| crystal | theory | remark | Young's modulus [GPa] |
|---|---|---|---|
| amorphous 35SiO$_{2}$·33GeO$_{2}$·32HfO$_{2}$ | ML-r2SCAN+rVV10 | a learned potential made the glass | 72 |
| amorphous Hf47La30Si15Al8 oxynitride with 45% N | ML-r2SCAN+rVV10 | a learned potential made the glass | 118 |
| amorphous Mg53Al41B6 oxynitride with 53% N | ML-r2SCAN+rVV10 | a learned potential made the glass | 149 |
| amorphous Ge5Se45S50 | ML-r2SCAN+rVV10 | a learned potential made the glass | 10.6 |
| amorphous Ge$_{11}$Sb$_{32}$Te$_{57}$ | ML-r2SCAN+rVV10 | a learned potential made the glass | 21.4 |
| amorphous 40.7Al$_{2}$O$_{3}$·22Nb$_{2}$O$_{5}$·29.3HfO$_{2}$·8.1SiO$_{2}$ | ML-r2SCAN+rVV10 | a learned potential made the glass | 124 |
| amorphous 62HfO$_{2}$·38MgO | ML-r2SCAN+rVV10 | a learned potential made the glass | 144 |
| amorphous Zr52La48 oxide | ML-r2SCAN+rVV10 | a learned potential made the glass | 104 |